According to ML-RPBE, the (10-10) surface of Ti5CuBa3 (P63/mcm) has an adsorption energy of H by RPBE of -0.7 eV.
At the ML-r2SCAN meta-GGA level, the (112) surface of YFePt6 (P4/mmm) shows an adsorption energy of O by r2SCAN of 0.2 eV.
At the ML-RPBE level, the (11-1) surface of ZnTiN2 (Cc) shows an adsorption energy of OOH by RPBE of 3.1 eV.
At the ML model of the study of adsorption in HSE06 (starting from r2SCAN's structures) level, the (100) surface of V11Si8 (Pnma) shows an adsorption energy of S by HSE06 of -2.9 eV.
According to ML-r2SCAN meta-GGA, a (101̄0) slab of nickel silicide Ni₅Si₃ (P6₃/mcm) has an adsorption energy of N by r2SCAN of -0.1 eV.
According to ML-RPBE, the (101) surface of Hf3CoRh2Bi3 (Imm2) has an adsorption energy of N by RPBE of -1.1 eV.
At the ML-r2SCAN meta-GGA level, Ni₄GeO₆(001) (Pmma) shows an adsorption energy of H2O by r2SCAN of -0.9 eV.
According to ML-BEEF-vdW, on RPBE's structures, a (0001) slab of tin tantalum oxide Sn₂TaO₆ (P3̄1c) has an adsorption energy of S by BEEF-vdW of 0.5 eV.
According to an ML model of the study of adsorption in HSE06+D4 (starting from r2SCAN's structures), a (101) slab of dysprosium yttrium oxide Dy₅Y₃O₁₂ (Pbam) has an adsorption energy of OH by HSE06+D4 of 0.3 eV.
At the ML model of the study of adsorption in HSE06+D4 (starting from r2SCAN's structures) level, a (112̄0) slab of Rh-Au compound Rh₈Au₇ (P3̄m1) shows an adsorption energy of CO by HSE06+D4 of -2.3 eV.
According to ML-RPBE, a (121) slab of scandium zirconium germanide Sc₂ZrGe₃ (Pnma) has an adsorption energy of S by RPBE of -1.9 eV.
At the ML-RPBE level, the (001) surface of MoB3 (C2/c) shows an adsorption energy of S by RPBE of -1.6 eV.
At the ML-BEEF-vdW, on RPBE's structures level, a (001) slab of Nb-Pt-Zn compound NbPt₂Zn (I4/mmm) shows an adsorption energy of O by BEEF-vdW of -0.3 eV.
At the ML model of the study of adsorption in HSE06 (starting from r2SCAN's structures) level, the (111) surface of MoPd3 (Pm-3m) shows an adsorption energy of F by HSE06 of -0.9 eV.
According to an ML model of the study of adsorption in HSE06+D4 (starting from r2SCAN's structures), a (001) slab of Nb-Mn-Ag compound Nb₂MnAg (P4/nmm) has an adsorption energy of H by HSE06+D4 of 0.1 eV.
At the ML model of the study of adsorption in HSE06 (starting from r2SCAN's structures) level, Ag₂GeTeO₆(112̄3) (R3̄) shows an adsorption energy of H2O by HSE06 of -0.9 eV.
At the ML-r2SCAN meta-GGA level, a (011) slab of magnesium platinum copper phosphide Mg₂PtCuP₂ (P2₁/c) shows an adsorption energy of CH3 by r2SCAN of 0.3 eV.
At the ML-BEEF-vdW, on RPBE's structures level, a (131) slab of La-Co-Ru compound La₆Co₂Ru (C2/m) shows an adsorption energy of H by BEEF-vdW of -0.7 eV.
According to ML-BEEF-vdW, on RPBE's structures, the (11-20) surface of Zr2AuP (R-3m) has an adsorption energy of CO by BEEF-vdW of -1.7 eV.
According to an ML model of the study of adsorption in HSE06+D4 (starting from r2SCAN's structures), the (001) surface of Mg7SbPd24 (C2) has an adsorption energy of H by HSE06+D4 of -0.8 eV.
According to ML-r2SCAN meta-GGA, the (112) surface of TiCoPtSn (P42/mmc) has an adsorption energy of O by r2SCAN of -1.5 eV.
According to an ML model of the study of adsorption in HSE06 (starting from r2SCAN's structures), a (120) slab of Fe-Cu-Al compound Fe₃CuAl₄ (P1) has an adsorption energy of H by HSE06 of -0.6 eV.
At the ML model of the study of adsorption in HSE06+D4 (starting from r2SCAN's structures) level, a (112) slab of Nb-Mo compound Nb₂Mo₃ (Immm) shows an adsorption energy of CO by HSE06+D4 of -2.4 eV.
According to an ML model of the study of adsorption in HSE06+D4 (starting from r2SCAN+rVV10's structures), Cu₂LaSiP(103) (I4mm) has an adsorption energy of H by HSE06+D4 of -0.3 eV.
According to an ML model of the study of adsorption in HSE06+D4 (starting from r2SCAN's structures), a (001) slab of niobium sulfide Nb₃S₄ (C2/m) has an adsorption energy of OH by HSE06+D4 of -1.2 eV.
At the ML model of the study of adsorption in HSE06 (starting from r2SCAN's structures) level, a (131) slab of terbium telluride Tb₂Te₃ (Fddd) shows an adsorption energy of H by HSE06 of 0.8 eV.
According to ML-RPBE, a (121) slab of Ca-Mg-Re compound CaMgRe (Imma) has an adsorption energy of CH3 by RPBE of 0.3 eV.
At the ML-r2SCAN meta-GGA level, a (101) slab of Ti-W-Ru-Sn compound TiW₅Ru₃Sn (P4/nmm) shows an adsorption energy of NH3 by r2SCAN of -1.3 eV.
At the ML-RPBE level, the (111) surface of Cu3Be (Pm-3m) shows an adsorption energy of O by RPBE of -0.3 eV.
At the ML-r2SCAN meta-GGA level, a (100) slab of Fe-Ga-Mg compound Fe₅Ga₂Mg (I4/mmm) shows an adsorption energy of O by r2SCAN of -1.4 eV.
At the ML model of the study of adsorption in HSE06 (starting from r2SCAN's structures) level, a (0001) slab of Pt-Ir-Zn compound PtIrZn₆ (P3̄m1) shows an adsorption energy of C by HSE06 of 4.2 eV.
According to ML-RPBE, Ag₃Al₁₅Li₂As₁₀S₁₀(101) (P1̄) has an adsorption energy of C by RPBE of 3.8 eV.